Estimated by a model fitted to DFT

With ML-estimated r²SCAN+rVV10, we obtain for Pm-3m TiTc(111) on Pm-3m NbRh3(100) a work of separation per unit area of 4.7 J m-2.
With ML-estimated r²SCAN+rVV10, we obtain for a film of fcc Au (111) on orthorhombic SrH₂ (100) (remark: this method failed a lab check: work of separation) a work of separation per unit area of 1.3 J m-2.